Estimates from a network trained on simulations for real and hypothetical materials.

We ran ML-r²SCAN+rVV10 with HSE06 band edges on Mg on In's site in AgIn2AsS2 (I-4m2) (remark: further charges may be stable) and found that its acceptor ionization energy (0/-) is 0.06 eV.
When Zn on Sb's site in CuZn2SbS4 (I-42m) is calculated with ML-r²SCAN with HSE06 band edges (remark: further charges may be stable), the acceptor ionization energy (0/-) is 0.25 eV.
We ran ML-HSE06 on S_F in ZnPtF6 (R-3) (remark: further charges may be stable) and found that its acceptor ionization energy (0/-) is 3.51 eV.
We ran ML-r2SCAN on Ge on Ga's site in GaP (P63mc) (remark: further charges may be stable) and found that its acceptor ionization energy (0/-) is 1.92 eV.
When Mg_Tm in TmAl3(BO3)4 (P4/mcc) is calculated with ML-r²SCAN with HSE06 band edges (remark: further charges may be stable; 4f levels left out), the acceptor ionization energy (0/-) is 1.42 eV.
We ran ML-PBE0 on Co_Hf in hafnon (HfSiO4) (remark: further charges may be stable) and found that its acceptor ionization energy (0/-) is 1.24 eV.
We ran ML-r²SCAN with HSE06 band edges on Li_Zn in Ag2CdZn3Ga2S8 (P1) (remark: further charges may be stable) and found that its acceptor ionization energy (0/-) is 0.28 eV.
We ran ML-HSE06 on Zn_Te in Zn3BeTe4 (P-43m) (remark: further charges may be stable) and found that its acceptor ionization energy (0/-) is 1.45 eV.
When N on S's site in AlPS4 (P-42c) is calculated with ML-r²SCAN+rVV10 with HSE06 band edges (remark: further charges may be stable), the acceptor ionization energy (0/-) is 1.23 eV.
When Zr_Y in Y3Al5O12 (Ia-3d) is calculated with ML-r²SCAN with HSE06 band edges (remark: further charges may be stable), the acceptor ionization energy (0/-) is 6.24 eV.
When Mn_Al in AgAlS2 (I-42d) is calculated with ML-r²SCAN with HSE06 band edges (remark: further charges may be stable), the acceptor ionization energy (0/-) is 1.14 eV.
We ran ML-r²SCAN with HSE06 band edges on V_F in Li3ScF6 (P21/c) (remark: further charges may be stable) and found that its acceptor ionization energy (0/-) is 8.65 eV.
When Hf_i in KHfPS5 (C2/m) is calculated with ML-DD-RSH-CAM (remark: further charges may be stable), the acceptor ionization energy (0/-) is 3.22 eV.
When Nb on Ge's site in Y2Ge2O7 (Fd-3m) is calculated with ML-HSE06 (remark: further charges may be stable), the acceptor ionization energy (0/-) is 4.84 eV.
When Li on Mg's site in CuMg2AlSe4 (I-42m) is calculated with ML-r²SCAN with HSE06 band edges (remark: further charges may be stable), the acceptor ionization energy (0/-) is 0.72 eV.
We ran ML-HSE06 on Li on Zn's site in AgZn2AlTe4 (I-42m) (remark: further charges may be stable) and found that its acceptor ionization energy (0/-) is 0.04 eV.
When thulium incorporated on the copper sublattice in Cu3NbS4 (P-43m) is calculated with ML-r²SCAN with HSE06 band edges (remark: further charges may be stable; 4f levels left out), the acceptor ionization energy (0/-) is 2.41 eV.
We ran ML-r²SCAN with HSE06 band edges on Mn_Ba in Ba2ZrO4 (I4/mmm) (remark: further charges may be stable) and found that its acceptor ionization energy (0/-) is 3.98 eV.
We ran ML-HSE06 on As on Se's site in SiAu2Se4 (P4/nnc) (remark: further charges may be stable) and found that its acceptor ionization energy (0/-) is 0.60 eV.
We ran ML-r²SCAN with HSE06 band edges on Ir_As in CaGa2As2 (R-3m) (remark: further charges may be stable) and found that its acceptor ionization energy (0/-) is 0.01 eV.
When P_i in Hg2As3P (C2) is calculated with ML-HSE06 (remark: further charges may be stable), the acceptor ionization energy (0/-) is 0.66 eV.
When V_S in MgCdZn2S4 (I-42m) is calculated with ML-HSE06 (remark: further charges may be stable), the acceptor ionization energy (0/-) is 3.21 eV.
When N_S in TiS3 (P21/m) is calculated with ML-r²SCAN+rVV10 with HSE06 band edges (remark: further charges may be stable), the acceptor ionization energy (0/-) is 0.52 eV.